Estimates for ideal, clean interfaces

Crystal	Functional	Remark	Result
tungsten carbide-type tantalum nitride (101̄0) with a lanthanum(001) overlayer	ML-predicted r²SCAN+rVV10	this method has passed no lab check, and failed one on pairs that react	work of separation (WoS) 2.6 J/m2
dysprosium(101̄0) covered by titanium carbide (100)	ML-predicted r²SCAN+rVV10	-	work of interfacial separation 2.56 J/m2
Fm-3m Ir(100) on Fm-3m Ac(111)	ML-predicted r²SCAN+rVV10	-	work of interfacial separation 4.41 J/m2
TiO2-ended strontium titanate (001) with a CuAu(101) overlayer	ML-predicted r²SCAN+rVV10	this method failed a lab check: a work of adhesion's change between two substrates	work of separation (WoS) 1.09 J/m2
tellurium(101̄0) covered by titanium(101̄0)	ML-predicted r²SCAN+rVV10	this method failed a lab check: work of separation	work of interfacial separation 3.06 J/m2
scandium tantalate (010) covered by lead fluoride (111)	ML-predicted r²SCAN+rVV10	-	work of interfacial separation 0.98 J/m2
Ba₃GeO(010) covered by SrTiN₂(001)	ML-predicted r²SCAN+rVV10	-	work of interfacial separation 0.65 J/m2
PdCoO₂(011̄2) covered by lanthanum dihydride (110)	ML-predicted r²SCAN+rVV10	-	work of interfacial separation 2.08 J/m2
Mn₂Au(001) covered by Fe₃Al₂Si₄(021)	ML-predicted r²SCAN+rVV10	-	work of interfacial separation 3.45 J/m2
strontium pyrotantalate (010) covered by Pd₃Sn(111)	ML-predicted r²SCAN+rVV10	this method failed a lab check: work of separation	work of interfacial separation 0.63 J/m2
tungsten diselenide (0001) covered by gallium fluoride (011̄2)	ML-predicted r²SCAN+rVV10	-	work of interfacial separation 0.24 J/m2
Ca₂AsI(0001) covered by Sc₅Si₃(101̄0)	ML-predicted r²SCAN+rVV10	this method failed a lab check: work of separation	work of interfacial separation 0.48 J/m2
barium oxide (110) with a hafnium(0001) overlayer	ML-predicted r²SCAN+rVV10	this method failed a lab check: a work of adhesion's change between two substrates	work of separation (WoS) 2.11 J/m2
I4/mcm Ir3Si(110) on Pbam Ru5Si3(110)	ML-predicted r²SCAN+rVV10	-	work of interfacial separation 5.18 J/m2
zinc diphosphide (001) covered by silver(100)	ML-predicted r²SCAN+rVV10	this method failed a lab check: work of separation	work of interfacial separation 1.15 J/m2
F-43m BP(100) on P42/mnm TiO2(110)	ML-predicted r²SCAN+rVV10	-	work of interfacial separation 1.78 J/m2
SrCaSi(100) covered by SrSn(010)	ML-predicted r²SCAN+rVV10	this method failed a lab check: work of separation	work of interfacial separation 0.94 J/m2
ThGe(100) covered by hafnium(101̄0)	ML-predicted r²SCAN+rVV10	-	work of interfacial separation 2.67 J/m2
zinc oxide (101̄0) covered by ThNi₂(101̄1)	ML-predicted r²SCAN+rVV10	this method failed a lab check: work of separation	work of interfacial separation 2.62 J/m2
Y₃Ge₅(001) covered by trichromium silicide (100)	ML-predicted r²SCAN+rVV10	-	work of interfacial separation 2.82 J/m2
R-3m NaYS2(0001) on Fddd RuAl2(001)	ML-predicted r²SCAN+rVV10	-	work of interfacial separation 0.47 J/m2
LaCuO₃(011̄2) covered by SRO(010)	ML-predicted r²SCAN+rVV10	-	work of interfacial separation 3.46 J/m2
osmium diantimonide (010) covered by tetragonal lead titanate (100)	ML-predicted r²SCAN+rVV10	-	work of interfacial separation 0.57 J/m2
Pm-3n V3Sb(111) on P63/mmc Ru(10-10)	ML-predicted r²SCAN+rVV10	-	work of interfacial separation 5.22 J/m2